Q: What does ML-HSE06 give for BaSrAg2Te4Au2 [P21/c, monoclinic]?
A: The estimated VBM–CBM gap is 1.11 eV.

Q: What does ML-HSE06 give for CrSrP2O7 [P21/c, monoclinic]?
A: The estimated VBM–CBM gap is 4.34 eV.

Q: What does ML-HSE06 give for C16H24F2N4O2S2 [P-1, triclinic]?
A: The estimated VBM–CBM gap is 4.29 eV.

Q: What does ML-HSE06 give for VTlO3 [R-3, rhombohedral]?
A: The estimated VBM–CBM gap is 2.11 eV.

Q: What does ML-HSE06 give for Bi5ZnSb [P4/mmm]?
A: The estimated VBM–CBM gap is 0.00 eV.

Task: estimate the ML-DD-r²SCANH with spin-orbit coupling result for PbBaAs2O7 [Pc, monoclinic].
Answer: estimated VBM–CBM gap 6.33 eV

Q: What does ML-HSE06 give for V2BaN4 [Cc, monoclinic]?
A: The estimated VBM–CBM gap is 2.27 eV.

Q: What does ML-DD-RSH-CAM give for Cs2KIr2O6 [Cmc21]?
A: The estimated VBM–CBM gap is 2.31 eV.

Q: What does ML-HSE06 give for Cs5LaSc4Te10 [I41/a]?
A: The estimated VBM–CBM gap is 2.19 eV.

Task: estimate the ML-HSE06 result for GaSi4H2 [P-3m1, trigonal].
Answer: estimated VBM–CBM gap 1.45 eV

Task: estimate the ML-HSE06 result for SrBa3As2N [Immm, orthorhombic].
Answer: estimated VBM–CBM gap 0.00 eV

Task: estimate the ML-HSE06 result for Ni14Fr9O2F33 [P21/c, monoclinic].
Answer: estimated VBM–CBM gap 4.65 eV